Surrogate-model predictions

Crystal	Theory	Remark	Work of separation W_sep [J/m²]
hexagonal YGa2(10-11)/rhombohedral TlBiTe2(0001) interface	ML-r2SCAN+rVV10	this method failed a lab check: work of separation	0.5
C2/m AlNbO4(001) on I4/mmm Sr3Ti2O7(001)	ML-r2SCAN+rVV10	-	0.97
P4/mmm TaRu(110) on P43212 Y2Ge2O7(100)	ML-r2SCAN+rVV10	this method failed a lab check: work of separation	2.48
cubic LaPd3(100)/hexagonal NdGa2(10-12) interface	ML-r2SCAN+rVV10	-	3.51